Surrogate-model predictions

When tetragonal TaTe₄ (100) covered by cubic Nb (110) is calculated with ML-estimated r2SCAN+rVV10, the work of separation is 1.79 J/m².